{"formula": "LaTeMg₁₄", "sg": "#123", "xc": "ML-r2SCAN", "reflectance at a wavelength of 550 nm [%]": 78.3}